Surrogate-model predictions for materials that may not exist.

[ML-r²SCAN] YBiCd2Se6 [R-3]: estimated band gap = 0.77 eV
[ML-r2SCAN with HSE06 band edges] ordered Sn0.8Si0.2O2 [P21], Sn(i) (remark: further charges may be stable): transition level above valence band (+1/0) = 3.10 eV
[ML-r²SCAN] K2HfTe3 (1 0 -1) [C2/m]: ionization energy = 4.59 eV
[ML-r²SCAN] TlScSiS4 [P21], neutral V(Si), at the Si-rich extreme: defect formation energy = 4.29 eV